Rough figures, taken from calculations and perturbed at random.

Note on Si_Zr in monoclinic ZrO2: donor ionization energy (+/0) with approximate HSE06 is 4.1 eV.
Applied to Ca(OH)2 on Bi2Te2S, approximate r²SCAN+rVV10 with HSE06 band edges gives the electron barrier from Bi2Te2S into Ca(OH)2 as about 3.38 eV.
As for lead sulfide (111) [Fm-3m]/bismuth telluride (0001) [R-3m], the electron barrier from Bi2Te3 into PbS with approximate r²SCAN+rVV10 with HSE06 band edges comes out at about 1.66 eV.
The approximate HSE06+SOC number for the electron barrier from In0.625Ga0.375As into InP of the InGaAs (In content 62.5%)–indium phosphide heterointerface on InP(001) is about 0.5 eV.
The approximate r²SCAN+rVV10 with HSE06 band edges data give the electron barrier from SnS into BiOCl for a vertical bismuth oxychloride/tin monosulfide heterostructure of monolayers as -1.8 eV.
The predicted n-SBH for palladium(110) [Fm-3m] deposited on gallium nitride (110) [F-43m] (remark: this method failed a lab check: a barrier's change between two metals on one substrate), using approximate r²SCAN+rVV10 with HSE06 band edges, is 1.08 eV.
Applied to Ti on Hf's site next to a vacancy of Hf in monoclinic HfO2 (P21/c) (remark: the host may rearrange around Ti_Hf–v_Hf(0); the host may rearrange around Ti_Hf–v_Hf(-1); Ti_Hf–v_Hf can rearrange into a lower defect), approximate PBE0 gives the acceptor ionization energy (0/-) as 2.8 eV.
For the lowest obtained energy ΔE_min at 4.46 Å defect spacing and charge 0, measured from the closest-pair configuration of the Y_Hf–F_O pair in orthorhombic HfO2 (Pca21, no. 29), approximate r²SCAN yields about 0.2 eV.
Using approximate HSE06, we find that the 3D migration energy barrier E_m for Ti migration by the interstitial mechanism in Y3Al5O12 (Ia-3d, garnet, charge +4) (remark: In r2SCAN a form with the displaced host atom further from the guest, or the host further rearranged, lies up to 0.2 eV below the lowest compact form) is about 1.94 eV.
Turning to C2/m Zn2V2O7(110) on P-1 HfZrO4(110) [baddeleyite (110)], the approximate r²SCAN+rVV10 with HSE06 band edges hole barrier from Zn2V2O7 into HfZrO4 amounts to -0.4 eV.
When C on S's site next to Se on S's site in 2H-MoS2 (P63/mmc) (remark: C_S–Se_S(-2) has its parts in two layers) is treated with approximate HSE06, the binding energy of the complex for (C_S-Se_S) (q = -2) from C_S (q = -2) + Se_S (q = 0) (isolated defects minus complex) is -0.03 eV.
Modelling nitrogen interstitial migration in rock-salt TiC with approximate r²SCAN, one finds that the 3D migration energy barrier E_m is 3.03 eV.
